Estimates, from a fitted model

For each compound: ML-estimated polycrystalline bulk modulus [GPa]; ML-estimated volume per atom [Å³ per atom]
Sc2Ir2O7: 222 10.87
Pb0.94In0.06Te (Fm-3m): 40.1 33.2
PrFeCo4: 115 14.57
IrH: 262 8.59
MnTe2Hg: 36.1 31.5
Sc1.83Bi0.17Te3: 44.5 29.2
Te0.66Se0.34: 20.1 30.6
NaCaF3: 57 13.81
HfAl2O5: 182 10.72
CoRu2Si: 272 12.36
V4Cu2Rh: 183 13.15
Tm2GaC: 95 19.55
CaSnF6: 11.2 17.77
Ba0.42Ni4Sb8.85Sn3.15: 78 23.0
Sc4SnO4: 123 14.79
Ti3GaCO: 188 12.24